Rough figures, taken from calculations and perturbed at random.

The approximate r²SCAN value of the lowest energy found relative to the nearest pair (charge 0, 4.67 Å apart) for the F_O-N_O associate in C-type yttria is about 0.38 eV.
For the In0.5625Al0.1875Ga0.25P–GaAsP (P fraction 0.125) heterointerface, coherently strained to (110)-oriented GaAs, the hole barrier from the first layer into the second expected from approximate HSE06 + spin-orbit coupling is -0.5 eV.
Turning to an interstitial hydrogen atom at the interface of Al0.5Ga0.5As grown on (001)-oriented GaAs (1.56×10¹⁴/cm²), the approximate r²SCAN segregation energy (from the interior of GaAs) amounts to about -0.1 eV.
The approximate r²SCAN functional places the segregation energy (from the interior of GaN) for an interstitial copper atom at the interface of Al0.25Ga0.75N grown on (0001)-oriented GaN (2.85×10¹⁴/cm²) at about -0.04 eV.
At the approximate r2SCAN+rVV10 with HSE06 band edges level, the electron barrier from the lower sheet into the upper for MoSTe on WSeTe is -0.03 eV.
Question: For FeSe2(101) deposited on CuAlSe2(101), what is the conduction offset (film less substrate) in approximate r2SCAN+rVV10 with HSE06 band edges? Answer: about 0.74 eV.
